ML estimates (not first-principles results).

We ran ML-r²SCAN on the (111) surface of KSr4Si4P8F (space group Amm2) (from the bulk band edges) and found that its IP is 4.20 eV.